Machine-learning estimates, not calculations

Within estimated r2SCAN+rVV10, Pm-3m RuAl(111) on I4/mmm ZrH2(101) is found to have a W_sep of 3.46 J/m2.

Within estimated r2SCAN+rVV10, trigonal Mg3Sb2(10-11) covered by tetragonal IrO2(101) (remark: this method failed a lab check: work of separation) is found to have a W_sep of 2.4 J/m2.

cubic ThRh3(110) covered by hexagonal MoN(11-20) was studied in estimated r2SCAN+rVV10, where its W_sep equals 4 J/m2.

monoclinic NbSe3(001) covered by hexagonal Nb5N6(10-10) was studied in estimated r2SCAN+rVV10, where its W_sep equals 1.8 J/m2.

cubic Ni3Ge(111) covered by cubic Na(100) was studied in estimated r2SCAN+rVV10, where its W_sep equals 1.42 J/m2.

Within estimated r2SCAN+rVV10, hexagonal V2AlC(0001) covered by tetragonal Pd4S(001) is found to have a W_sep of 4.99 J/m2.

cubic Cs(110) covered by cubic Nb3Ge(100) was studied in estimated r2SCAN+rVV10, where its W_sep equals 0.94 J/m2.

cubic SrMg(111) covered by cubic LuRh2(111) was studied in estimated r2SCAN+rVV10, where its W_sep equals 2.76 J/m2.

Within estimated r2SCAN+rVV10, orthorhombic YCuS2(001) covered by tetragonal CsN3(110) is found to have a W_sep of 0.41 J/m2.

F-43m GaN(110) on P-4m2 AlGaAs2(100) [zincblende (110)] was studied in estimated r2SCAN+rVV10, where its W_sep equals 1.69 J/m2.

Within estimated r2SCAN+rVV10, tetragonal Ba2HfS4(110) covered by cubic K(110) (remark: this method failed a lab check: work of separation) is found to have a W_sep of 0.61 J/m2.

Pm-3m TbHg(100) on F-43m BeSe(110) was studied in estimated r2SCAN+rVV10 (remark: this method failed a lab check: work of separation), where its W_sep equals 1.56 J/m2.

Within estimated r2SCAN+rVV10, rhombohedral GaGeTe(0001) covered by monoclinic Ta6S(001) (remark: this method failed a lab check: work of separation) is found to have a W_sep of 1.95 J/m2.

rhombohedral KNO3(11-20) covered by cubic Rh2P(111) was studied in estimated r2SCAN+rVV10 (remark: this method failed a lab check: work of separation), where its W_sep equals 0.59 J/m2.

Within estimated r2SCAN+rVV10, hexagonal CrSi2(10-10) covered by cubic PtSn2(110) (remark: this method failed a lab check: work of separation) is found to have a W_sep of 2.32 J/m2.

Fm-3m Cu(111) on P-3m1 HfS2(0001) was studied in estimated r2SCAN+rVV10 (remark: this method failed a lab check: work of separation), where its W_sep equals 0.73 J/m2.